Estimates for ideal, clean interfaces

## cadmium fluoride (110)/Na2PtO2 (011)
ML-r2SCAN+rVV10 results
work of separation: 1.1 J/m²